# Machine-learning estimates for real and hypothetical materials

With ML-DFT-r2SCAN, we obtain for SrScSn (P4/nmm) a plasma frequency of 0.91 eV.
With ML-DFT-r2SCAN, we obtain for FeCoAl3 (P3m1) a plasma frequency of 2.65 eV.
With ML-r2SCAN+rVV10 with HSE06 band edges, we obtain for monolayer Bi2Te3 on Au(110) (remark: this method failed a lab check) an electron barrier of -0.67 eV.
Calculations on HgCdTe2(100) [zincblende (110)] covered by sodium chloride (100), fit 2 with ML-r2SCAN+rVV10 (remark: this method failed a lab check) yield a work of separation of 0.15 J/m².
Calculations on the (010) surface of CaLuGaO4 (Cmcm) with ML-DFT-r2SCAN yield an ionization energy of 6.32 eV.
With ML-r2SCAN with HSE06 band edges, we obtain for YIn3 on α-Ga2O3(0001) (remark: this method failed a lab check) an electron barrier of 0.28 eV.
With ML-DFT-HSE06, we obtain for MgHf2O5 (Cmc21) a predicted band gap of 6.50 eV.
With ML-r2SCAN+rVV10, we obtain for Zr8Ti2Al2In (Ama2) a bulk modulus of 103 GPa.